Properties predicted by machine learning for materials that may not exist:

compound; symmetry; theory; result
ordered Ca0.25Sr0.75Te; Pm-3m; ML-r2SCAN+rVV10; energy separation to the next conduction band 0.00 eV
CsH2AsO4; Fdd2; ML-DFT (r2SCAN); energy separation between the two highest valence bands 0.004 eV